Estimates for ideal, clean interfaces

formula	method	remark	W_sep [J/m²]
Fm-3m Ag(110) on I4122 CdAs2(100)	estimated r2SCAN+rVV10	this method failed a lab check: work of separation	1.23
I4/mmm NbPd3(101) on Fd-3m Pd13Te3(111)	estimated r2SCAN+rVV10	-	4.85